Surrogate-model predictions

With ML-estimated HSE06 hybrid DFT, we obtain for the (Mo_Ga + S_Sb) complex in zinc-blende gallium(III) antimonide (space group F-43m) (remark: shallow levels aren't counted) a transition level above valence band (+1/0) of 0.26 eV. With surrogate HSE06 hybrid DFT, we obtain for Be on Al's site next to Na on Al's site in α-Al2O3 (space group R-3c) (remark: shallow levels aren't counted) a transition level above valence band (+1/0) of 0.89 eV. Calculations on the (In_Si + N_i) complex in c-elemental silicon with ML-HSE06 hybrid DFT (remark: shallow levels aren't counted) yield a transition level above valence band (0/-1) of 1.12 eV. With estimated HSE06 hybrid DFT, we obtain for the (O_C + Cr_i) complex in diamond (carbon) (remark: shallow levels aren't counted) a transition level above valence band (0/-1) of 3.98 eV. Calculations on Fe on Zn's site next to a vacancy of Zn in InGaZnO4 (space group P2/m) (an ordered alloy) with ML-estimated HSE06 hybrid DFT (remark: shallow levels aren't counted) yield a transition level above valence band (-1/-2) of 2.98 eV. Calculations on the (As_O + Ga_Si) complex in zircon-type hafnium(IV) silicate with estimated HSE06 hybrid DFT (remark: shallow levels aren't counted) yield a transition level above valence band (-1/-2) of 3.73 eV. Calculations on Be on In's site next to Mg on In's site in bixbyite In2O3 (space group Ia-3) with ML-predicted HSE06 hybrid DFT (remark: shallow levels aren't counted) yield a transition level above valence band (+1/0) of 0.84 eV. Calculations on the (Ba_Ge + Ni_i) complex in alpha-quartz germanium(IV) oxide with ML-HSE06 hybrid DFT (remark: shallow levels aren't counted) yield a transition level above valence band (+2/+1) of 1 eV. With ML-predicted HSE06 hybrid DFT, we obtain for sodium replacing scandium paired with a chromium interstitial defect in C-type Sc$_{2}$O$_{3}$ (remark: shallow levels aren't counted) a transition level above valence band (+1/0) of 2.59 eV. With estimated HSE06 hybrid DFT, we obtain for the (As_O + Ga_Zn) complex in wurtzite zinc monoxide (remark: shallow levels aren't counted) a transition level above valence band (+2/+1) of 0.27 eV. Calculations on the (Ag_Ga + K_Ga) complex in ZB gallium monoarsenide with ML-estimated HSE06 hybrid DFT (remark: shallow levels aren't counted) yield a transition level above valence band (-3/-4) of 1.3 eV. With estimated HSE06 hybrid DFT, we obtain for Si on Ga's site next to interstitial N in beta-Ga2O3 (space group C2/m) (remark: shallow levels aren't counted) a transition level above valence band (+1/0) of 2.27 eV. Calculations on the (Al_In + Sr_In) complex in zinc-blende indium monophosphide with ML-estimated HSE06 hybrid DFT (remark: shallow levels aren't counted) yield a transition level above valence band (+1/-1) of 0.11 eV. With ML-predicted HSE06 hybrid DFT, we obtain for the (B_Zr + v_O) complex in monoclinic zirconium(IV) oxide (remark: shallow levels aren't counted) a transition level above valence band (0/-1) of 4.32 eV. With surrogate HSE06 hybrid DFT, we obtain for B on Ge's site next to N on Ge's site in zinc-blende SiGe (space group F-43m) (an ordered alloy) (remark: shallow levels aren't counted) a transition level above valence band (-1/-2) of 1.04 eV. Calculations on the (W_Hf + K_i) complex in monoclinic ordered Hf0.5Zr0.5O2 (space group Pc) (ordered alloy phase) with surrogate HSE06 hybrid DFT (remark: shallow levels aren't counted) yield a transition level above valence band (+1/0) of 4.46 eV. Calculations on the (Al_Si + Zr_Si) complex in beta-trisilicon tetranitride with estimated HSE06 hybrid DFT (remark: shallow levels aren't counted) yield a transition level above valence band (-2/-3) of 5.49 eV. With ML-predicted HSE06 hybrid DFT, we obtain for the (Sc_Al + Ta_Al) complex in zinc-blende aluminium arsenide (space group F-43m) (remark: shallow levels aren't counted) a transition level above valence band (+1/0) of 1.36 eV. Calculations on the (Sb_Ti + C_i) complex in tetragonal strontium titanium trioxide with estimated HSE06 hybrid DFT (remark: shallow levels aren't counted) yield a transition level above valence band (+5/+3) of 1.98 eV. With ML-HSE06 hybrid DFT, we obtain for Ca on Ti's site next to Nb on Ti's site in anatase TiO2 (space group I41/amd) (remark: shallow levels aren't counted) a transition level above valence band (+1/-1) of 1.16 eV. Calculations on the (N_O + v_O) complex in monoclinic hafnium(IV) oxide with ML-predicted HSE06 hybrid DFT (remark: shallow levels aren't counted) yield a transition level above valence band (+7/+6) of 0.21 eV. Calculations on the (C_O + Sr_Si) complex in sinoite (disilicon dinitride oxide) with ML-HSE06 hybrid DFT (remark: shallow levels aren't counted) yield a transition level above valence band (-3/-4) of 4.93 eV. With surrogate HSE06 hybrid DFT, we obtain for the (P_O + Ti_Y) complex in cubic yttrium sesquioxide (space group Ia-3) (remark: shallow levels aren't counted) a transition level above valence band (0/-1) of 4.28 eV. With estimated HSE06 hybrid DFT, we obtain for the (Al_Si + Te_Si) complex in 4H-carborundum (space group P63mc) (remark: shallow levels aren't counted) a transition level above valence band (+1/0) of 2.66 eV. Calculations on In on Zn's site next to Si on Zn's site in zinc-blende ZnS (space group F-43m) with ML-predicted HSE06 hybrid DFT (remark: shallow levels aren't counted) yield a transition level above valence band (+1/0) of 3.19 eV. With estimated HSE06 hybrid DFT, we obtain for the (Ca_La + Mn_i) complex in rhombohedral lanthanum aluminium oxide (space group R-3c) (remark: shallow levels aren't counted) a transition level above valence band (-1/-2) of 5.15 eV. Calculations on the (P_Ge + Pt_Ge) complex in diamond-cubic germanium (space group Fd-3m) with ML-estimated HSE06 hybrid DFT (remark: shallow levels aren't counted) yield a transition level above valence band (+1/0) of 0.25 eV. With estimated HSE06 hybrid DFT, we obtain for Y on La's site next to interstitial Na in hexagonal La2O3 (space group P-3m1) (remark: shallow levels aren't counted) a transition level above valence band (0/-1) of 5.16 eV. With estimated HSE06 hybrid DFT, we obtain for the (Ge_Ga + Si_N) complex in wurtzite gallium mononitride (space group P63mc) (remark: shallow levels aren't counted) a transition level above valence band (+2/+1) of 0.57 eV. Calculations on the (Ga_Al + N_Al) complex in wurtzite aluminium nitride with ML-predicted HSE06 hybrid DFT (remark: shallow levels aren't counted) yield a transition level above valence band (0/-1) of 3.22 eV. With ML-estimated HSE06 hybrid DFT, we obtain for the (Nb_Ga + Cl_i) complex in zinc-blende gallium monophosphide (space group F-43m) (remark: shallow levels aren't counted) a transition level above valence band (+1/0) of 1.11 eV. Calculations on the (Ca_B + Cd_B) complex in h-boron nitride (space group P63/mmc) with surrogate HSE06 hybrid DFT (remark: shallow levels aren't counted) yield a transition level above valence band (+1/0) of 1.16 eV.